According to ML-DFT (r2SCAN), crystalline CrPt/amorphous ZrO2 (remark: a learned potential made the glass; this method failed a lab check) has an effective work function of 4.43 eV.

At the ML-DFT (r2SCAN) level, AlSn/amorphous HfO2 (remark: a learned potential made the glass; this method failed a lab check) shows an effective work function of 3.61 eV.

At the ML-DFT (r2SCAN) level, Tl3Ir/amorphous ZrO2 (remark: a learned potential made the glass; this method failed a lab check) shows an effective work function of 3.92 eV.

At the ML-DFT (r2SCAN) level, Os3Hf/amorphous SiO2 (remark: a learned potential made the glass; this method failed a lab check) shows an effective work function of 4.09 eV.

According to ML-DFT (r2SCAN), ScW/amorphous ZrO2, with 7 interfacial O atoms per nm² (remark: a learned potential made the glass; this method failed a lab check) has an effective work function of 3.52 eV.

At the ML-DFT (r2SCAN) level, CuTa/amorphous SiO2 (remark: a learned potential made the glass; this method failed a lab check) shows an effective work function of 4.06 eV.

According to ML-DFT (r2SCAN), Au3Co/amorphous SiO2 (remark: a learned potential made the glass; this method failed a lab check) has an effective work function of 4.73 eV.

At the ML-DFT (r2SCAN) level, BaHf/amorphous SiO2 (remark: a learned potential made the glass; this method failed a lab check) shows an effective work function of 2.79 eV.

At the ML-DFT (r2SCAN) level, Ir3Tc/amorphous HfO2 (remark: a learned potential made the glass; this method failed a lab check) shows an effective work function of 4.59 eV.

At the ML-DFT (r2SCAN) level, Cr3Ru on amorphous Al2O3 with 4.5 O/nm² between them (remark: a learned potential made the glass; this method failed a lab check) shows an effective work function of 4.71 eV.

According to ML-DFT (r2SCAN), BaCu/amorphous ZrO2 (remark: a learned potential made the glass; this method failed a lab check) has an effective work function of 3.56 eV.

At the ML-DFT (r2SCAN) level, crystalline Ta3HfN4/amorphous HfO2 (remark: a learned potential made the glass; this method failed a lab check) shows an effective work function of 4.45 eV.